Estimates, from a fitted model

Columns: ML-estimated melting point T_m [K]; ML-estimated highest phonon frequency [cm⁻¹]; ML-estimated bulk modulus [GPa]
Lu26Mg9Ru8: 1252 252 70
CsLi2F3: 877 382 33.4
SbBr2 (C2/m): 497 217 15.7
Cs9Sb2Pt3F27: 799 603 19.5
BaEr (Im-3m): 1176 92.1 17.8
SnZnGa4Te4S4: 1094 379 35.3
LiSCN: 554 2142 14.8
TmBr3: 1174 212 17.3
Lu26P9Ru8: 1706 319 96
Nb1.0272Mo0.0428S2: 1599 412 58
RbBaF3 (Pm-3m, no. 221): 1287 282 38.1
Si3Cr2 (C2/m): 1624 471 171
NaCoSiSbO6: 1569 970 118
InRh3 (Pnma, no. 62): 1678 227 200
Ba8Cu6Ge3As4S11: 1427 340 54
V3Co2Sn2Ir5: 1609 254 237
Na2Ta3Al3Bi2S16: 1216 500 38.8
AgC2: 1119 2036 69
SmLuO3 (Pnma, no. 62): 2529 628 159
Ga2TiO5: 1767 835 170
KGeSN: 1073 868 44.4
EuMn3Pt2: 1694 236 101
EuNaO4Ti: 1737 734 117
K2CeHg2Br9: 639 222 14.0
F4Mn: 527 692 19.3
LiOHfN (Pnma): 2260 730 146
PdBe13: 1723 791 128
Yb2Pd2Pb: 1316 165 77
Ag1.94As1.06: 909 180 80
Cs2SeBr6 (Fm-3m, no. 225): 903 220 14.0
Tb3B11: 3040 1179 179
Cl3Cs2Na: 816 182 18.5